Predictions of a model fitted to DFT for materials that may not exist (not first-principles results).

ML-DFT (r2SCAN) run on Tl2MnSnTe4 (110) (I-42m) finished: valence band maximum below the vacuum level = 4.57 eV
ML-r2SCAN+rVV10 run on InAlSiS4 (100) (I222) finished: valence band maximum below the vacuum level = 6.32 eV
ML-r2SCAN+rVV10 run on AgGa(SO4)2 (C2/m), (40-1) surface finished: valence band maximum below the vacuum level = 7.37 eV
ML-r2SCAN+rVV10 run on La4B2Se8S3 (1-21) (P1) finished: valence band maximum below the vacuum level = 5.24 eV
ML-DFT (r2SCAN) run on Ni24Hf5MoO36 (0001) (P-3) finished: valence band maximum below the vacuum level = 3.97 eV
ML-DFT (r2SCAN) run on Ni4GeO6 (0001) (P-3m1) finished: valence band maximum below the vacuum level = 5.06 eV
ML-r2SCAN+rVV10 run on CuGa3P2S2 (11-1) (Pm) finished: valence band maximum below the vacuum level = 5.29 eV
ML-r2SCAN+rVV10 run on Ca3ZnTe4 (P-43m), (110) surface finished: valence band maximum below the vacuum level = 5.21 eV
ML-DFT (r2SCAN) run on TlCuTiTe3 (100) (P2_1/m) finished: valence band maximum below the vacuum level = 3.79 eV
ML-r2SCAN+rVV10 run on Ba2La2O2Te3 (20-1) (C2/m) finished: valence band maximum below the vacuum level = 4.82 eV
ML-r2SCAN+rVV10 run on Sr2BiTaO6 (R-3), (11-20) surface finished: valence band maximum below the vacuum level = 5.68 eV
ML-r2SCAN+rVV10 run on bismuth orthoborate (101) (P2_1/c) finished: valence band maximum below the vacuum level = 5.85 eV
ML-r2SCAN+rVV10 run on KSrYCl6 (2-1-11) (P-31c) finished: valence band maximum below the vacuum level = 7.60 eV
ML-r2SCAN+U run on Nb7GaCu11O30 (10-11) (R32) finished: valence band maximum below the vacuum level = 6.65 eV
ML-DFT (r2SCAN) run on BaCd2O3 (100) (Pmmn) finished: valence band maximum below the vacuum level = 4.50 eV
ML-DFT-PBEsol run on zinc rhodium oxide spinel (311) finished: valence band maximum below the vacuum level = 4.58 eV
ML-r2SCAN+D4 run on ordered Ba0.5Sr0.25Ca0.25O (110) (P2/m) finished: valence band maximum below the vacuum level = 3.32 eV
ML-r2SCAN+U run on cubic zirconium pyrophosphate (100) (Pa-3) finished: valence band maximum below the vacuum level = 8.70 eV
ML-DFT (r2SCAN) run on In(CN2)F (010) (Cmmm) finished: valence band maximum below the vacuum level = 6.76 eV
ML-DFT (r2SCAN) run on ordered CSe0.5S1.5 (110) (I-42d) finished: valence band maximum below the vacuum level = 5.71 eV
ML-DFT (r2SCAN) run on ZnIn2SeS3 (010) (I222) finished: valence band maximum below the vacuum level = 6.36 eV
ML-r2SCAN+rVV10 run on Tl3NbO4 (Fdd2), (110) surface finished: valence band maximum below the vacuum level = 5.49 eV
ML-DFT (r2SCAN) run on Hf2ZrAu4Sn4 (102) (I-42m) finished: valence band maximum below the vacuum level = 4.34 eV
ML-r2SCAN+rVV10 run on MgMo3Co4Ge4 (I-42m), (101) surface finished: valence band maximum below the vacuum level = 4.34 eV